formula & symmetry & method & result \\
\hline
Sm$_3$EuMn$_{10}$Ga$_{24}$ & P$\bar{6}$, No. 174 & ML-r²SCAN & stiffness matrix element C$_{44}$ 54.3 GPa \\
CrMoSe$_4$ & P1, No. 1 & ML-r2SCAN+rVV10 & stiffness matrix element C$_{33}$ 75 GPa \\